Surrogate-model predictions

I4/mcm CuAl2(110) on Fm-3m Be2C(111) / ML-r2SCAN+rVV10 (remark: this method failed a lab check: work of separation) / work of separation 1.35 J/m²
Mg(0001) on top of Ga-terminated 211 MAX-type Ti2GaC(0001) / ML-r2SCAN+rVV10 (remark: this method has passed no lab check, and failed one on pairs that react) / work of separation 1.8 J/m²
InSb(111)A covered by Nb2GaC(0001) / ML-r2SCAN+rVV10 (remark: this method failed a lab check: work of separation) / work of separation 3.08 J/m²
MgF2(101) covered by SrAgP(10-12) / ML-r2SCAN+rVV10 / work of separation 0.77 J/m²
R-3m Bi(0001) on Pm-3m HfRu(110) / ML-r2SCAN+rVV10 / work of separation 1.83 J/m²
Fe3Al2Si4(001) covered by FePd(101) / ML-r2SCAN+rVV10 / work of separation 3.62 J/m²
PrCd(100) covered by Zr3AlN(021) / ML-r2SCAN+rVV10 / work of separation 2.48 J/m²
PdS2(001) covered by NbPd3(001) / ML-r2SCAN+rVV10 (remark: this method failed a lab check: work of separation) / work of separation 2.36 J/m²
I41/amd Sn(110) on P6/mmm ThIr5(10-10) / ML-r2SCAN+rVV10 / work of separation 2.78 J/m²
Si2N2O(010) covered by NiSi2(111) / ML-r2SCAN+rVV10 (remark: this method failed a lab check: work of separation) / work of separation 1.8 J/m²
Tl(0001) on top of Ta-terminated TaN(0001) (ε-TaN type) / ML-r2SCAN+rVV10 (remark: this method has passed no lab check, and failed one on pairs that react) / work of separation 2.8 J/m²
Cu(100) covered by NbP(001) / ML-r2SCAN+rVV10 / work of separation 3.63 J/m²
BeSe(111)A covered by Pd2Si(10-10) / ML-r2SCAN+rVV10 (remark: this method failed a lab check: work of separation) / work of separation 1.21 J/m²
K2SO4(001) covered by V3B2(100) / ML-r2SCAN+rVV10 (remark: this method failed a lab check: work of separation) / work of separation 0.94 J/m²
SnO(001) covered by ZrSi2(010) / ML-r2SCAN+rVV10 (remark: this method failed a lab check: work of separation) / work of separation 1.4 J/m²
Er(0001) covered by Mo2N(001) / ML-r2SCAN+rVV10 / work of separation 3.55 J/m²
KZnF3(110) covered by Ta2C(01-11) / ML-r2SCAN+rVV10 (remark: this method failed a lab check: work of separation) / work of separation 1.3 J/m²
Al(111) on top of CuAl2-type Mo2B(101) / ML-r2SCAN+rVV10 (remark: this method has passed no lab check, and failed one on pairs that react) / work of separation 3.81 J/m²
SrZnO2(100) covered by InBi(102) / ML-r2SCAN+rVV10 (remark: this method failed a lab check: work of separation) / work of separation 0.77 J/m²
rhombohedral GeTe(11-20) covered by AgInSe2(110) / ML-r2SCAN+rVV10 / work of separation 0.65 J/m²
AlF3(01-12) covered by Mo3Te4(10-11) / ML-r2SCAN+rVV10 (remark: this method failed a lab check: work of separation) / work of separation 0.42 J/m²
CuAu(101) on top of C49-type HfSi2(101) / ML-r2SCAN+rVV10 (remark: this method has passed no lab check, and failed one on pairs that react) / work of separation 2.54 J/m²
Cs(100) covered by Ir(100) / ML-r2SCAN+rVV10 / work of separation 1.71 J/m²
Er(0001) covered by TiH2(112) / ML-r2SCAN+rVV10 / work of separation 2.56 J/m²